Surrogate-model predictions

Interstitial Cr beside Mo on the Zr site in monoclinic ZrO2 (P21/c) was studied in surrogate HSE06, where its defect-pair binding energy for Mo_Zr(+1) + Cr_i(+2) → Mo_Zr–Cr_i(+3) equals -0.05 eV.

Within ML-estimated HSE06, a complex of N at a C site and Sc in place of one C atom in diamond is found to have a binding energy in the neutral charge state of 5.29 eV.